Estimates for ideal, clean interfaces

We ran ML-r²SCAN+rVV10 on a CaPtF6(01-12)/InN(10-10) junction and found that its work of interfacial separation is 0.96 J m⁻².
When a Pt2Ge3(100)/Zn2V2O7(021) junction is calculated with ML-r²SCAN+rVV10 (remark: this method failed a lab check: work of separation), the work of interfacial separation is 1.15 J m⁻².
We ran ML-r²SCAN+rVV10 on an YSe(100)/CsS(101) junction (remark: this method failed a lab check: work of separation) and found that its work of interfacial separation is 0.7 J m⁻².
We ran ML-r²SCAN+rVV10 on P42/nmc Nb4O5(100) on Fm-3m Ac(100) and found that its work of interfacial separation is 3.1 J m⁻².